Approximate values from a learned model for known or invented materials (not calculations)

- Cu2SrAs (Pna2_1, No. 33): ML-DFT-r2SCAN ρ_0λ along the best axis 15.9 ×10⁻¹⁶ Ω m²
- Fe2Ti5GeC5 (P4/mmm, No. 123): ML-DFT-r2SCAN ρ_0λ along the best axis 21.7 ×10⁻¹⁶ Ω m²
- ScCoTh (Pnma, No. 62): ML-DFT-r2SCAN ρ_0λ along the best axis 16.3 ×10⁻¹⁶ Ω m²
- AuCuLa6 (I4/mmm, No. 139): ML-DFT-r2SCAN ρ_0λ along the best axis 15.9 ×10⁻¹⁶ Ω m²
- Zn8Ni4Zr (I4/mmm, No. 139): ML-DFT-r2SCAN ρ_0λ along the best axis 11.0 ×10⁻¹⁶ Ω m²
- InRh3La2As4 (P-4m2, No. 115): ML-DFT-r2SCAN ρ_0λ along the best axis 17.6 ×10⁻¹⁶ Ω m²
- Bi2SnAs3 (I4/mmm, No. 139): ML-r2SCAN+rVV10 ρ_0λ along the best axis 11.7 ×10⁻¹⁶ Ω m²
- Ga2ZnAu9 (P4/mmm, No. 123): ML-DFT-r2SCAN ρ_0λ along the best axis 10.3 ×10⁻¹⁶ Ω m²
- Mg4Bi15Sn (P4/mmm): ML-DFT-r2SCAN ρ_0λ along the best axis 13.8 ×10⁻¹⁶ Ω m²
- Co2AuGe (P21/c): ML-DFT-r2SCAN ρ_0λ along the best axis 15.6 ×10⁻¹⁶ Ω m²
- Ca2Ag5Au (I4/mmm): ML-DFT-r2SCAN ρ_0λ along the best axis 13.0 ×10⁻¹⁶ Ω m²
- Ir4Co4TiHf3 (R-3m, No. 166): ML-DFT-r2SCAN ρ_0λ along the best axis 21.3 ×10⁻¹⁶ Ω m²
- Mn8La4SiP3 (I-42m, No. 121): ML-DFT-r2SCAN ρ_0λ along the best axis 39.7 ×10⁻¹⁶ Ω m²
- Au4Pt3Ag2Mg2Ba9 (C2/m, No. 12): ML-DFT-r2SCAN ρ_0λ along the best axis 34.4 ×10⁻¹⁶ Ω m²
- InSc6Ge2Te3 (C2/m, No. 12): ML-r2SCAN+rVV10 ρ_0λ along the best axis 31.1 ×10⁻¹⁶ Ω m²
- Pd2Ga3IrY3 (P-62m, No. 189): ML-DFT-r2SCAN ρ_0λ along the best axis 11.9 ×10⁻¹⁶ Ω m²
- SrCa4Sc2Pt25 (P4/mmm): ML-DFT-r2SCAN ρ_0λ along the best axis 9.9 ×10⁻¹⁶ Ω m²
- Cu3Fe2Si5 (Ibam, No. 72): ML-DFT-r2SCAN ρ_0λ along the best axis 23.8 ×10⁻¹⁶ Ω m²
- Zn2Sn3 (R-3m, No. 166): ML-DFT-r2SCAN ρ_0λ along the best axis 8.6 ×10⁻¹⁶ Ω m²
- Ga3VTi4 (Pnnm, No. 58): ML-DFT-r2SCAN ρ_0λ along the best axis 22.2 ×10⁻¹⁶ Ω m²
- ScGeSbSe (R3m, No. 160): ML-r2SCAN+rVV10 ρ_0λ along the best axis 70 ×10⁻¹⁶ Ω m²
- In3Sb3Te3C2S (Pmmm, No. 47): ML-DFT-r2SCAN ρ_0λ along the best axis 28.0 ×10⁻¹⁶ Ω m²
- RuAlMo4 (P4/mmm, No. 123): ML-DFT-r2SCAN ρ_0λ along the best axis 8.5 ×10⁻¹⁶ Ω m²
- Zn9Cu2Ba3 (Immm, No. 71): ML-DFT-r2SCAN ρ_0λ along the best axis 15.0 ×10⁻¹⁶ Ω m²